{"formula": "ErAlTe3", "sg": "Ama2", "xc": "ML-r2SCAN and r2SCAN+rVV10", "static dielectric constant": 10.5}
{"formula": "monoclinic DyFO3Si", "sg": "C2/m, #12", "xc": "ML-DFT-r2SCAN", "remark": "4f levels left out", "estimated band gap [eV]": 5.99}
{"formula": "glassy In-Ga-Zn-O (cation ratio In:Ga:Zn = 69:23:8)", "xc": "ML-DFT-r2SCAN", "remark": "a learned potential made the glass", "static dielectric constant": 15.1}
{"formula": "orthorhombic ScSiTb", "sg": "Fmmm, #69", "xc": "ML-DFT-r2SCAN", "remark": "4f levels left out", "estimated band gap [eV]": 0.00}
{"formula": "a-Ni–Fe–Ga–B (49 at.% Ni, 23 at.% Fe, 11 at.% Ga and 17 at.% B)", "xc": "ML-DFT-r2SCAN", "remark": "a learned potential made the glass", "density [g/cm³]": 8.09}
{"formula": "1L-Bi2Te3 in contact with Rh(110)", "xc": "ML-r2SCAN+rVV10 with HSE06 band edges", "remark": "this method failed a lab check", "electron barrier [eV]": -0.48}
{"formula": "orthorhombic Fe8NbRh5Tc6V2", "sg": "Pmm2, #25", "xc": "ML-DFT-r2SCAN", "bulk modulus [GPa]": 229}
{"formula": "TiNi2Ga on Si(001)", "xc": "ML-r2SCAN with HSE06 band edges", "remark": "this method failed a lab check", "electron barrier [eV]": 0.38}
{"formula": "monoclinic Ba2CaO6U", "sg": "P21/c, #14", "case": "at 300 K", "xc": "ML-DFT-r2SCAN", "isotopically pure lattice thermal conductivity [W/(m K)]": 1.78}
{"formula": "Tl2CuTaTe4", "sg": "C2/c", "xc": "ML-r2SCAN+rVV10", "shear modulus [GPa]": 9.3}
{"formula": "Ni2In3 on O-terminated diamond(111)", "xc": "ML-DFT-r2SCAN", "interface energy [J/m²]": -2.33}
{"formula": "Cu5Ir3", "sg": "Fmmm", "case": "(110) surface", "xc": "ML-DFT-r2SCAN", "work function [eV]": 5.05}
{"formula": "Ta alloyed with S (T = 400 K)", "xc": "ML-DFT-r2SCAN", "free energy of segregation to grain boundaries [eV]": -2.29}
{"formula": "cubic BiCr8Y7", "sg": "F-43m, #216", "case": "interchange of one Y atom and one Bi atom, charge: 0", "xc": "ML-DFT-r2SCAN", "energy to exchange two nearby atoms [eV]": 1.79}
{"formula": "orthorhombic NiPdRu", "sg": "Imm2, #44", "xc": "ML-DFT-r2SCAN", "plasma frequency [eV]": 5.38}
{"formula": "crystalline Ru3WC4 on a HfSiO4 substrate, interfacial oxygen 4.5 nm⁻²", "xc": "ML-DFT-r2SCAN", "remark": "a learned potential made the glass; this method failed a lab check", "effective work function [eV]": 4.78}
{"formula": "rhombohedral CuPS3", "sg": "R-3, #148", "case": "P-on-S antisite defect (PS), in the growth that favours it most", "xc": "ML-r2SCAN+rVV10 with HSE06 band edges", "remark": "further charges may be stable", "formation energy with Fermi level in mid gap [eV]": 1.65}
{"formula": "orthorhombic CdCu2PbS4", "sg": "Pmn21, #31", "case": "substitutional Ni on the Cu site (NiCu), in the growth that favours it most", "xc": "ML-r2SCAN with HSE06 band edges", "remark": "further charges may be stable", "formation energy with Fermi level in mid gap [eV]": 0.39}
{"formula": "triclinic LaMo2N6Y(10-2) surface", "sg": "P1, #1", "case": "from the bulk band edges", "xc": "ML-DFT-HSE06", "ionization energy [eV]": 5.47}
{"formula": "amorphous In68Sn24Hf8 oxide", "xc": "ML-r2SCAN+rVV10", "remark": "a learned potential made the glass", "formation energy [eV/atom]": -1.95}
{"formula": "PbMg2InO6", "sg": "R3", "case": "(10-17) surface", "xc": "ML-DFT-r2SCAN", "surface energy [J/m2]": 1.07}
{"formula": "triclinic Nb3S5(112) surface", "sg": "P1, #1", "xc": "an ML model of the study of adsorption in HSE06+D4 (starting from r2SCAN's structures)", "adsorption energy of F by HSE06+D4 [eV]": -1.45}
{"formula": "rhombohedral RhRu3Sb9Te3", "sg": "R3, #146", "xc": "ML-DFT-r2SCAN", "estimated band gap [eV]": 0.43}
{"formula": "triclinic S2SbTl", "sg": "P-1, #2", "xc": "ML-DD-r2SCANH with spin-orbit coupling", "estimated band gap [eV]": 1.81}